Machine-learning estimates, not calculations

1. yellow TlI (001)/hexagonal BeO (10-10): ML-estimated r2SCAN+rVV10 work of separation 0.5 J/m²